Estimates, from a fitted model

Table. ML-estimated direct gap [electronvolts].
GeSe0.68S0.32 1.31
CuCr0.95Co0.05O2 3.00
Bi2PS2I5 1.72
ordered RbInSe0.5Te1.5 2.03
Sc2SeO2 (P63/mmc) 3.02
Cu3Te2Cl2 1.31
NiGeS3 1.79
Sb3Se4 1.06